We used a machine-learned model to estimate what the named method would give for every value below; these are not calculations or measurements. Some random noise has been added.

At the surrogate HSE level, the total vacancy-dopant binding energy for a vacant site bordered by one As and three In in substitutional positions in Ge (germanium) (remark: all defects neutral) is 4.2 eV.
Surrogate HSE sequential binding energy (energy with which the preformed neutral cluster holds one further neutral interstitial) for the Ti_i defect held at a cluster of four Sb substituted next to a vacancy in α-Ge: 1.66 eV.
When a substitutional Zr dopant neighboring a substitutional Cr dopant in Ge is treated with surrogate HSE, the binding energy (positive if they attract) (between neutral defects) is about 1.23 eV.
[surrogate HSE] The total vacancy-dopant binding energy for the Sb3AlV cluster in α-germanium (remark: all defects neutral) is 5.1 eV.
Question: For a single Nb interstitial added to a single Se4V defect in diamond cubic silicon, what is the trapping energy (energy released when the neutral cluster binds one more neutral interstitial) in surrogate HSE? Answer: 0.5 eV.
Next is a cluster of one Bi and one Zn substituted next to a vacancy in silicon-I (remark: all defects neutral), where surrogate HSE puts the cumulative binding energy at about 4.23 eV.
The surrogate HSE functional places the pair binding energy (neutral defects, positive = bound) for a substitutional Li impurity paired with a substitutional Ti impurity in Si at 2.4 eV.
Based on surrogate HSE, the binding energy of the complex (neutral defects, isolated defects minus complex) for the complex formed by a S-on-Ge substitution and a F interstitial in zinc-blende Si0.5Ge0.5 (an ordered alloy) is estimated at about 2.21 eV.
Surrogate HSE puts the complex binding energy (positive means attraction) for neutral pair from neutral constituents for Fe on Ge's site next to S on Ge's site in diamond-cubic Ge (Fd-3m) at about 2.0 eV.
Estimated incremental interstitial binding energy for interstitial Pd bound to a vacant site bordered by two N in substitutional positions in diamond-cubic germanium (remark: all defects neutral) (surrogate HSE): 2.7 eV.
For a system consisting of a Cr–B defect pair (Crᵢ–Bᵢ) in zinc blende SiGe (atomically ordered alloy), the surrogate HSE binding energy (> 0 is attractive) for neutral pair from neutral constituents is 1.7 eV.
